Machine-learning estimates, not calculations

ML-predicted HSE06 run on sapphire (alumina), Zn_Al–Nb_Al complex (remark: shallow levels aren't counted) finished: transition level above valence band (+2/+1) = 0.11 eV
ML-HSE06 run on zinc-blende GaAs (F-43m), vacancy of As next to interstitial Li finished: binding energy (positive if they attract) (between neutral defects) = 1.51 eV
surrogate HSE06 run on GaN (gallium nitride), C_i–Ca_Ga complex finished: binding energy (positive if they attract) (Fermi level at the valence band's top) = 1.1 eV
ML-predicted HSE06 run on MgO (magnesium oxide), Ga_O–C_Mg complex (remark: shallow levels aren't counted) finished: transition level above valence band (+3/+1) = 2.47 eV
estimated HSE06 run on beta-gallium oxide (C2/m), P_Ga–Li_Ga complex (remark: shallow levels aren't counted) finished: transition level above valence band (+1/0) = 1.04 eV
ML-predicted HSE06 run on wurtzite ZnO (P63mc), Be on Zn's site next to Sn on Zn's site finished: binding energy (positive if they attract) (between neutral defects) = 0.2 eV
ML-predicted HSE06 run on Si (silicon), Co_i–P_Si complex finished: binding energy (positive if they attract) (between neutral defects) = 0.24 eV
ML-estimated HSE06 run on AlN (aluminum nitride), Co_i–C_N complex (remark: shallow levels aren't counted) finished: transition level above valence band (+2/+1) = 1.55 eV
estimated r2SCAN run on WS2 (P63/mmc), Se migration by the interstitial mechanism, bulk 2H, charge 0 finished: migration barrier = 0.75 eV
ML-predicted r2SCAN run on CdTe (cadmium telluride), Co_i diffusion, -1 charge state finished: migration barrier = 0.56 eV
surrogate HSE06 run on Ge (germanium), Se_Ge–C_Ge complex finished: binding energy (positive if they attract) (between neutral defects) = 0.44 eV
estimated HSE06 run on HfZrO4 (Pc), Ta on Hf's site next to W on Hf's site, an ordered alloy (remark: shallow levels aren't counted) finished: transition level above valence band (-3/-4) = 5.36 eV
estimated HSE06 run on 4H-SiC (P63mc), interstitial Be next to interstitial Cr finished: binding energy (positive if they attract) (Be_i(0) + Cr_i(+1) → Be_i–Cr_i(+1)) = 1.24 eV
ML-estimated HSE06 run on C (carbon) (Fd-3m), Fe_i–Pt_C complex finished: binding energy (positive if they attract) (Pt_C(0) + Fe_i(+1) → Pt_C–Fe_i(+1)) = 2.33 eV
estimated HSE06 run on InGaZnO4 (IGZO) (P2/m), Mn_In–Ag_In complex, modeled as an ordered alloy (remark: shallow levels aren't counted) finished: transition level above valence band (+2/+1) = 0.09 eV
surrogate HSE06 run on zinc-blende GaP (F-43m), Li on Ga's site next to Y on Ga's site (remark: shallow levels aren't counted) finished: transition level above valence band (0/-1) = 0.24 eV